Predictions of a model fitted to DFT for known or invented materials (not simulated directly)

* P21/c NdSe2(100) on Ia-3 Lu2O3(100): ML-r2SCAN+rVV10 (remark: this method failed a lab check) ideal work of separation (W<sub>sep</sub>) 1.28 J/m²